* rhombohedral Ca3MoO6 (R3): ML-r2SCAN+U E(lowest non-FM order) − E(FM) -2 meV per magnetic atom
* trigonal NaCdAlF6 (P-31c): ML-DFT-r2SCAN in-plane (ab) hole effective mass 17.1 m_0
* triclinic Ge10H12IN3O (P-1): ML-DFT-HSE06 estimated min. direct gap (incl. SOC) 2.68 eV
* Ca3Cu2Pt9 (Immm): ML-DFT-r2SCAN plasmonic quality factor −ε_1/ε_2 at 633 nm 0.20